formula  symmetry  theory  result
O3 Pb1 Si1  P4mm  ML-DFT-HSE06  ε∞ 4.34
F12 In1 Tl3(201) surface  Cm  ML-DFT-r2SCAN  surface energy 0.44 J m-2